Within ML-r2SCAN+rVV10, Pd(111) on TaN(11−20) (ε-TaN structure) (remark: this method failed a lab check) is found to have a work of separation of 2.6 J m⁻².

the interface between In (101) and Ti2N (110) was studied in ML-r2SCAN+rVV10 (remark: this method failed a lab check), where its work of separation equals 2.6 J m⁻².

Cr(110) on La-ended La2SiO5(010) (X1 oxyorthosilicate structure) was studied in ML-r2SCAN+rVV10 (remark: this method failed a lab check), where its work of separation equals 1.4 J m⁻².

Within ML-r2SCAN+rVV10, the interface between TiN (001) and RuO2 (101) (remark: this method failed a lab check) is found to have a work of separation of 2.6 J m⁻².

the interface between Ru (0001) and MgB-terminated MgB2 (10−14) was studied in ML-r2SCAN+rVV10 (remark: this method failed a lab check), where its work of separation equals 3.5 J m⁻².

the interface between Os (0001) and BaF2 (110) was studied in ML-r2SCAN+rVV10 (remark: this method failed a lab check), where its work of separation equals 0.5 J m⁻².

Mg(0001) on Sr-ended SrZrO3(101) (orthorhombic perovskite structure) was studied in ML-r2SCAN+rVV10 (remark: this method failed a lab check), where its work of separation equals 0.8 J m⁻².

the interface between Ni (111) and NbB (111) was studied in ML-r2SCAN+rVV10 (remark: this method failed a lab check), where its work of separation equals 4.6 J m⁻².